Approximate values: calculated results with some random noise added.

The approximate hybrid DFT (HSE06) prediction for the segregation energy from bulk Si of Be in place of Ge or Si at the interface of Si0.5Ge0.5 on Si(111) (1.95×10¹⁴ per cm²) (remark: the alloy is an ordered stand-in) is about -0.6 eV.
With the approximate hybrid DFT (HSE06) functional, the complex binding energy for neutral pair from neutral constituents (> 0 is attractive) for Nb substituting for Ti next to F substituting for O (Nb_{Ti}–F_{O}) in tetragonal SrTiO3 (remark: sensitive to the host's soft mode; the perfect host can distort, which the reference lacks) works out to about -1.0 eV.
The complex binding energy for (C_{Si}-N_{i})^••• formed from C_{Si}^× + N_{i}^•• + h⁺ (> 0 is attractive) for an interstitial N atom next to C on the Si site (N_{i}–C_{Si}) in 4H-SiC (remark: the host may rearrange around C_Si–N_i(+3); C_Si–N_i can rearrange into a lower defect; N_i can rearrange into a lower defect), according to approximate hybrid DFT (HSE06), is about 3.49 eV.
Density functional theory with approximate hybrid DFT (HSE06) puts the complex binding energy for neutral pair from neutral constituents (> 0 is attractive) for Sn on Ge's site next to Sn on Ge's site in diamond-cubic Ge (Fd-3m) at about -0.1 eV.
Here the segregation energy from bulk Si for substitutional Sn on Ge or Si sites at the Si/Si0.75Ge0.25(001) heterointerface (1.66×10¹⁴ per cm²) (remark: the alloy is an ordered stand-in) is given by approximate DFT (r2SCAN) as about 0.00 eV.
The approximate r2SCAN+rVV10 with HSE06 band edges data give the valence band step from TiO2 to SiS2 for orthorhombic SiS2(010)/TiO2(112) (I4_1/amd) as about 1.36 eV.
Question: For trigonal BaMg2As2(10-11)/trigonal CuScS2(11-20), what is the conduction band step from CuScS2 to BaMg2As2 in approximate r2SCAN+rVV10 with HSE06 band edges? Answer: -0.11 eV.
Approximate DFT (r2SCAN) puts the highest solute-jump saddle-point energy Esp for Ti-vacancy-assisted migration of Ti-site Ta in rock-salt TiN (Fm-3m) at 4.45 eV.
Estimated conduction band step from PtTe2 to Mo0.5W0.5S2 for Mo0.5W0.5S2/PtTe2 bilayer (approximate r2SCAN+rVV10 with HSE06 band edges): about -0.07 eV.
